Estimated by a model fitted to DFT

crystal & symmetry & case & method & remark & result \\
\hline
o-HfO2 & Pca21 & B on Hf's site next to interstitial Hf & ML-estimated HSE06 & shallow levels aren't counted & thermodynamic charge transition level (-1/-2) from the valence band 5.41 eV \\
β-Ga2O3 & - & Ag substituting for Ga next to Ca at a Ga site & surrogate HSE06 & shallow levels aren't counted & energy of the +1/0 transition above the valence band top 0.59 eV \\
wurtzite GaN & - & nearest-neighbour configuration of one Be atom in an interstitial position and K substituting for Ga & estimated HSE06 & shallow levels aren't counted & transition level above valence band (+2/+1) 0.02 eV \\
α-Al2O3 & - & Si on O's site next to interstitial Na & surrogate HSE06 & shallow levels aren't counted & thermodynamic charge transition level (+5/+3) from the valence band 2.01 eV \\
4H-SiC & - & oxygen at a carbon site next to platinum replacing a carbon atom & ML-HSE06 & shallow levels aren't counted & 0/-1 level relative to the VBM 2.65 eV \\
wurtzite AlN & - & Se_N-V_N complex & surrogate HSE06 & shallow levels aren't counted & transition level above valence band (+3/+2) 0.44 eV \\